ML-r2SCAN shifted to the HSE06 gap predicts that Sr2PdO2(CO3) (space group #146) has a refractive index nc at 589 nm of 1.94.
ML-r2SCAN+rVV10 shifted to the HSE06 gap predicts that Ca4Si2SbP4 (space group #8) has a refractive index nc at 589 nm of 3.59.
ML-r2SCAN shifted to the HSE06 gap gives AgZn2InS4 (space group Pmn21) a refractive index nc at 589 nm of 2.54.
ML-r2SCAN shifted to the HSE06 gap with spin–orbit coupling predicts that Na2LiBiF6 (space group #146) has a refractive index nc at 589 nm of 1.58.
ML-r2SCAN+rVV10 shifted to the HSE06 gap predicts that ordered LiMgSb0.5As0.5 (space group #122) has a refractive index nc at 589 nm of 3.22.
ML-r2SCAN+rVV10 shifted to the HSE06 gap predicts that Sc2SeSCl2 (space group #25) has a refractive index nc at 589 nm of 2.27.
ML-r2SCAN+rVV10 shifted to the HSE06 gap predicts that Ca2Br3Cl (space group Pbca) has a refractive index nc at 589 nm of 1.81.
ML-r2SCAN shifted to the HSE06 gap gives NdGdHfPo5 (space group #2) a refractive index nc at 589 nm of 4.02.
ML-r2SCAN shifted to the HSE06 gap gives K5CrO4 (space group #59) a refractive index nc at 589 nm of 1.73.
ML-r2SCAN+U shifted to the HSE06 gap gives Ni2HfSnO6 (space group R3) a refractive index nc at 589 nm of 2.05.
ML-r2SCAN shifted to the HSE06 gap gives Y6Ge4Te6H12S3 (space group #89) a refractive index nc at 589 nm of 3.48.
ML-r2SCAN shifted to the HSE06 gap with spin–orbit coupling predicts that MgTi3Ag9As9SeS24 (space group R-3m) has a refractive index nc at 589 nm of 3.87.
ML-r2SCAN shifted to the HSE06 gap gives CsSc3F10 (space group P2/m) a refractive index nc at 589 nm of 1.53.
ML-r2SCAN shifted to the HSE06 gap predicts that Ca2ZnP2 (space group #36) has a refractive index nc at 589 nm of 3.27.
ML-r2SCAN shifted to the HSE06 gap gives CoCr2SeS3 (space group #44) a refractive index nc at 589 nm of 3.79.
ML-r2SCAN+rVV10 shifted to the HSE06 gap predicts that PbLa2Br2 (space group P-3m1) has a refractive index nc at 589 nm of 3.35.
ML-r2SCAN+rVV10 shifted to the HSE06 gap gives Rb2SrTaO3N (space group #7) a refractive index nc at 589 nm of 1.89.
ML-r2SCAN+rVV10 shifted to the HSE06 gap gives C11H6Zn2N6O (space group #46) a refractive index nc at 589 nm of 1.78.
ML-r2SCAN shifted to the HSE06 gap with spin–orbit coupling gives NaBiCdTe3 (space group #63) a refractive index nc at 589 nm of 4.47.
ML-r2SCAN+rVV10 shifted to the HSE06 gap gives CaMn2Bi2 (space group #164) a refractive index nc at 589 nm of 4.38.
ML-r2SCAN+rVV10 shifted to the HSE06 gap predicts that NaTaCuP3N2 (space group #69) has a refractive index nc at 589 nm of 3.24.
ML-r2SCAN shifted to the HSE06 gap gives BaAlAsO (space group #186) a refractive index nc at 589 nm of 2.36.
ML-r2SCAN+U shifted to the HSE06 gap predicts that ordered Ba0.5Sr0.5Ni2TeO6 (space group #146) has a refractive index nc at 589 nm of 2.03.
ML-r2SCAN+U shifted to the HSE06 gap predicts that LaBi3Fe4O12 (space group #1) has a refractive index nc at 589 nm of 2.47.
ML-r2SCAN shifted to the HSE06 gap predicts that RaRuF6 (space group #166) has a refractive index nc at 589 nm of 1.67.
ML-r2SCAN shifted to the HSE06 gap predicts that BaIn2ZrF8 (space group P2/m) has a refractive index nc at 589 nm of 1.80.
ML-r2SCAN shifted to the HSE06 gap with spin–orbit coupling predicts that La6Sn4Pb4OF32 (space group #19) has a refractive index nc at 589 nm of 1.80.
ML-r2SCAN+rVV10 shifted to the HSE06 gap predicts that Sr3Ca6GeSe10 (space group P-1) has a refractive index nc at 589 nm of 2.48.
ML-r2SCAN+rVV10 shifted to the HSE06 gap gives ordered Cs5.25Na0.75AlSb3 (space group #1) a refractive index nc at 589 nm of 3.35.
ML-r2SCAN+rVV10 shifted to the HSE06 gap gives Cu2Ga2Se7Cl8 (space group #15) a refractive index nc at 589 nm of 2.33.
ML-r2SCAN+rVV10 shifted to the HSE06 gap gives Tl2La2Ti3O10 (space group #68) a refractive index nc at 589 nm of 2.39.
ML-r2SCAN shifted to the HSE06 gap predicts that Li2TaNbO6 (space group P21212) has a refractive index nc at 589 nm of 2.13.